- CoZn13 on GaN(0001): ML-r2SCAN with HSE06 band edges (remark: this method failed a lab check) barrier height ΦBn 1.07 eV
- Na2Se (space group Fm-3m), I on Se's site, in the growth that favours it most: ML-r2SCAN+rVV10 with HSE06 band edges (remark: further charges may be stable) defect formation energy at mid-gap -0.67 eV
- Cs2Ge(IO3)6 (space group #148): ML-DFT-r2SCAN K0 29.5 GPa
- NaAsP2O7 (space group #14): ML-HSE06, on the structure from r2SCAN electronic contribution to the relative permittivity at the HSE06 level 2.58
- La4Y12Ga16O47 (space group #6): ML-DFT-r2SCAN elastic shear modulus 90 GPa
- Lu2O3(110) with an Ag2BaSnSe4(010) overlayer: ML-r2SCAN+rVV10 (remark: this method failed a lab check) work per unit area to separate the interface into two free surfaces 0.64 J m-2
- amorphous As0.34S0.32Te0.22Si0.12: ML-r2SCAN+D3 (remark: a learned potential made the glass) formation energy -0.14 eV per atom
- Y2Ta2ZnSi4O17 (space group #2): ML-DFT-r2SCAN (remark: without LO-TO splitting) maximum zone-center phonon frequency (no LO-TO splitting) 1075 1/cm
- Zr4GaSnB2 (space group P-6m2), (0001) surface: ML-DFT-PBEsol E_surf 1.81 J m-2
- In0.625Al0.0625Ga0.3125As0.625P0.375–InxGa1−xAs (x = 0.6875) heterointerface (substrate: Cd0.125Mg0.875Se(110)): ML-HSE06+SOC (remark: this method failed a lab check) hole barrier from In0.625Al0.0625Ga0.3125As0.625P0.375 into In0.6875Ga0.3125As -0.14 eV
- RbLiCe2Se4 (space group #63), (221)-oriented surface: ML-r2SCAN+rVV10 E_surf 0.55 J m-2
- CsAg3S2 (space group #150): ML-r2SCANh static relative permittivity 9.8